ML-r2SCAN+U+rVV10 gives the V–Sm exchange defect in orthorhombic Sm2VO5 (Pnma) (charge: 0) an E_f (close antisite pair) of 3.45 eV.

ML-r2SCAN predicts that a pair of Rh_Ru and Ru_Rh antisite defects in hexagonal RhRu3 (P-6m2) (charge: 0) has an E_f (close antisite pair) of -0.18 eV.

ML-r2SCAN predicts that Zn and Si on each other's sites in Sr2ZnSi2O7 (P-421m) (charge: 0) has an E_f (close antisite pair) of 2.48 eV.

ML-r2SCAN predicts that Bi and Au on each other's sites in Zr6AuBi2 (P-62m) (charge: 0) has an E_f (close antisite pair) of 1.14 eV.

ML-r2SCAN gives a pair of Ba_Ca and Ca_Ba antisite defects in tetragonal Ba2CaCu2 (P4/mbm) (charge: 0) an E_f (close antisite pair) of 0.10 eV.

ML-r2SCAN predicts that Cu and Sr on each other's sites in Ba2Sr2Cu (P4/mmm) (charge: 0) has an E_f (close antisite pair) of 1.71 eV.

ML-r2SCAN gives a pair of Ti_Sn and Sn_Ti antisite defects in orthorhombic Ti5Al2Sn (Fmmm) (charge: 0) an E_f (close antisite pair) of 1.29 eV.

ML-r2SCAN gives Ca and Ba on each other's sites in BaCaSi (Pnma) (charge: 0) an E_f (close antisite pair) of 0.39 eV.

ML-r2SCAN+rVV10 predicts that a pair of P_Sb and Sb_P antisite defects in cubic ordered InSb0.75P0.25 (P-43m) (charge: 0) has an E_f (close antisite pair) of -0.13 eV.

ML-r2SCAN gives a pair of Rb_Ca and Ca_Rb antisite defects in tetragonal CaRb2F8 (I422) (charge: 0) an E_f (close antisite pair) of 1.42 eV.

ML-r2SCAN gives Mn and Hf on each other's sites in Hf16Mn4Bi3P (R-3m) (charge: 0) an E_f (close antisite pair) of 1.03 eV.

ML-r2SCAN gives a pair of Sc_Cd and Cd_Sc antisite defects in orthorhombic ScCd2O2(PO4) (Cmcm) (charge: 0) an E_f (close antisite pair) of 1.02 eV.

ML-r2SCAN predicts that Si and Ni on each other's sites in Si3NiBiPb (Imm2) (charge: 0) has an E_f (close antisite pair) of 1.24 eV.

ML-r2SCAN predicts that Rh and Ce on each other's sites in Ce7Rh3 (P63mc) (charge: 0) has an E_f (close antisite pair) of 2.15 eV.

ML-r2SCAN gives a pair of Co_Ir and Ir_Co antisite defects in orthorhombic Zn4Ga2Co2Si3Ir (Imm2) (charge: 0) an E_f (close antisite pair) of -0.20 eV.

ML-r2SCAN gives a pair of Ti_S and S_Ti antisite defects in tetragonal TiSO4 (P-42m) (charge: 0) an E_f (close antisite pair) of 1.83 eV.